Calculated results with some random noise added

Crystal & Space group & Case & Theory & Remark & Result \\
\hline
cubic In2O3 & - & Ge replacing an In atom paired with a Mo_In substitution & approximate HSE06 & - & binding energy (positive if they attract) (Ge_In(+1) + Mo_In(+2) → Ge_In–Mo_In(+3)) -0.53 eV \\
θ-Al2O3 & - & F atom occupying an O site next to a V_Al vacancy & approximate HSE06 & - & association energy for F_O(+1) + v_Al(-1) → F_O–v_Al(0) 1.48 eV \\
wurtzite AlN & - & Ge on Al's site next to O on N's site & approximate HSE06 & - & binding energy with pair and constituents neutral 2.9 eV \\
hexagonal La2O3 & P-3m1 & substitutional germanium on the lanthanum sublattice next to a H_i interstitial & approximate HSE06 & some electrons of Ge_La–H_i(-3) may be the host's own; the host may rearrange around Ge_La–H_i(-3) & binding energy when E_F lies at the conduction band's bottom -1.16 eV \\